Surrogate-model predictions for possibly hypothetical materials

La₄Ti₃O₁₂(0001)/Cr₅B₃(001)
functional: ML-r²SCAN+rVV10
remark: this method failed a lab check
work of separation: 2.69 J/m^2